Estimates for ideal, clean interfaces

We ran ML-predicted r²SCAN+rVV10 on Cmcm YGe(111) on Pmn21 Cu2ZnSiS4(010) (remark: this method failed a lab check: work of separation) and found that its work of separation W_sep is 0.88 J/m².
We ran ML-predicted r²SCAN+rVV10 on Pd3B(010) [Pnma] on top of ZrB12(110) [Fm-3m] and found that its work of separation W_sep is 3.24 J/m².
We ran ML-predicted r²SCAN+rVV10 on VTc(111) [Pm-3m] on top of MoTe2(0001) [P6_3/mmc] (remark: this method failed a lab check: work of separation) and found that its work of separation W_sep is 1.63 J/m².
We ran ML-predicted r²SCAN+rVV10 on MoSi2(001) [I4/mmm] on top of BiOBr(001) [P4/nmm] (remark: this method failed a lab check: work of separation) and found that its work of separation W_sep is 0.39 J/m².
We ran ML-predicted r²SCAN+rVV10 on TaSi2(10-11) [P6_422] on top of ZrTe5(010) [Cmcm] and found that its work of separation W_sep is 1.02 J/m².
We ran ML-predicted r²SCAN+rVV10 on AgLaOS(102) [P4/nmm] on top of BaMg2Bi2(0001) [P-3m1] and found that its work of separation W_sep is 0.99 J/m².
We ran ML-predicted r²SCAN+rVV10 on Cmcm ZrSi(001) on P-62m Pd2Si(11-21) and found that its work of separation W_sep is 2.97 J/m².
We ran ML-predicted r²SCAN+rVV10 on R-3m RbSmO2(10-14) on I41/amd TiO2(101) and found that its work of separation W_sep is 1.06 J/m².
When V2C(010) [Pbcn] on top of Cu(110) [Fm-3m] is calculated with ML-predicted r²SCAN+rVV10, the work of separation W_sep is 3.44 J/m².
We ran ML-predicted r²SCAN+rVV10 on Co2MnAl(100) [Fm-3m] on top of ZrTe2(0001) [P-3m1] and found that its work of separation W_sep is 1.43 J/m².
We ran ML-predicted r²SCAN+rVV10 on Ni3Ge(100) [Pm-3m] on top of Lu2Sn2O7(110) [Fd-3m] (remark: this method failed a lab check: work of separation) and found that its work of separation W_sep is 1.65 J/m².
We ran ML-predicted r²SCAN+rVV10 on ScB2(0001) [P6/mmm] on top of TaB(111) [Cmcm] and found that its work of separation W_sep is 5.66 J/m².
When TaO2(100) [P4_2/mnm] on top of Pd(100) [Fm-3m] is calculated with ML-predicted r²SCAN+rVV10, the work of separation W_sep is 2 J/m².
When Fd-3m YIr2(110) on P4/nmm ZrSiSe(001) is calculated with ML-predicted r²SCAN+rVV10, the work of separation W_sep is 1.79 J/m².
When a Re(0001)/ZnF2(110) stack is calculated with ML-predicted r²SCAN+rVV10 (remark: this method failed a lab check: a work of adhesion's change between two substrates), the work of separation W_sep is 0.84 J/m².
We ran ML-predicted r²SCAN+rVV10 on Zr(10-11) [P6_3/mmc] on top of InGaSb2(001) [P-4m2] [zincblende (100)] (remark: this method failed a lab check: work of separation) and found that its work of separation W_sep is 2.49 J/m².
When TiB2(10-11) [P6/mmm] on top of LiF(100) [Fm-3m] is calculated with ML-predicted r²SCAN+rVV10 (remark: this method failed a lab check: work of separation), the work of separation W_sep is 0.72 J/m².
When MoP2(010) [Cmc2_1] on top of TaB2(0001) [P6/mmm] is calculated with ML-predicted r²SCAN+rVV10, the work of separation W_sep is 3.24 J/m².
We ran ML-predicted r²SCAN+rVV10 on MgMoO4(010) [C2/m] on top of GaGeTe(0001) [R-3m] and found that its work of separation W_sep is 0.21 J/m².
When MgTe(10-10) [P6_3mc] on top of SrAgP(10-12) [P6_3/mmc] is calculated with ML-predicted r²SCAN+rVV10, the work of separation W_sep is 0.84 J/m².
We ran ML-predicted r²SCAN+rVV10 on a Rh(111)/V-ended V3Si(111) stack (remark: this method has passed no lab check, and failed one on pairs that react) and found that its work of separation W_sep is 5.35 J/m².
We ran ML-predicted r²SCAN+rVV10 on a Ba(110)/polar orthorhombic hafnia-type ZrO2(210) stack (remark: this method failed a lab check: a work of adhesion's change between two substrates) and found that its work of separation W_sep is 1.26 J/m².
We ran ML-predicted r²SCAN+rVV10 on TbNiSb(110) [F-43m] on top of BP(110) [F-43m] and found that its work of separation W_sep is 2.14 J/m².
When NiB(110) [Cmcm] on top of AlAs(100) [F-43m] is calculated with ML-predicted r²SCAN+rVV10 (remark: this method failed a lab check: work of separation), the work of separation W_sep is 2.23 J/m².